PbS (100) with a cubic HfO2 (110) overlayer; ML-r2SCAN+rVV10 with HSE06 band edges; valence offset (film less substrate) -2.64 eV
Sr4Li3Y4CuTe12 [Cmcm]; ML-r2SCAN+rVV10; estimated band gap 1.00 eV
TlAgZn2O4 [I-42m], O migration by the vacancy mechanism, path: the easiest; ML-r2SCAN on a learned potential's paths; migration barrier 0.81 eV
BiScO3/AgNbO3 interface (substrate: LaScO3(001)); an ML model of a dielectric-dependent hybrid + spin-orbit coupling (remark: this method failed a lab check); hole barrier from the first layer into the second -0.14 eV
ordered In0.5Ga0.5P [P-4m2], P antisite on the Ga site (P(Ga)); ML-r2SCAN+rVV10 with HSE06 band edges (remark: further charges may be stable); transition level above valence band (+1/0) 1.02 eV
Mg3Pd2In4 [C2/m]; ML-r²SCAN; shear modulus 21.5 GPa
amorphous As33Sb31Se36; ML-r2SCAN with HSE06's shift (remark: a learned potential made the glass; this method failed a lab check); estimated Tauc gap 0.84 eV
Sc2FeSn2 [C2/m], Fe and Sn on each other's sites, charge: 0; ML-r²SCAN; energy to exchange two nearby atoms 1.55 eV